ML-HSE06 hybrid DFT predicts that Al$_\text{Cd}$ in BeCdSn$_2$As$_4$ (space group #82) (remark: further charges may be stable) has a (+/0) charge transition level above the VBM of 0.83 eV.
ML-r2SCAN with HSE06 band edges gives Sb$_\text{Ge}$ in Al$_6$Ge$_5$ (space group #167) (remark: further charges may be stable) a (+/0) charge transition level above the VBM of 0.83 eV.
ML-r2SCAN with HSE06 band edges predicts that O$_\text{As}$ in MgGeAsP (space group #9) (remark: further charges may be stable) has a (+/0) charge transition level above the VBM of 0.47 eV.
ML-DD-RSH-CAM predicts that N on Ga's site in GaAl7N8 (space group Cm) (remark: further charges may be stable) has a (+/0) charge transition level above the VBM of 2.84 eV.
ML-r2SCAN with HSE06 band edges predicts that Cl on O's site in MgSeO3 (space group Pnma) (remark: further charges may be stable) has a (+/0) charge transition level above the VBM of 2.87 eV.
ML-r2SCAN+rVV10 with HSE06 band edges predicts that V$_\text{Y}$ in KY$_2$AsTe$_2$ (space group #164) (remark: further charges may be stable) has a (+/0) charge transition level above the VBM of 0.17 eV.
ML-HSE06 hybrid DFT gives Y$_\text{Cd}$ in ordered Mg$_{0.25}$Cd$_{0.75}$S (space group #215) (remark: further charges may be stable) a (+/0) charge transition level above the VBM of 2.67 eV.
ML-r2SCAN+rVV10 with HSE06 band edges gives V$_\text{Ga}$ in InGaTe$_3$ (space group #9) (remark: further charges may be stable) a (+/0) charge transition level above the VBM of 0.21 eV.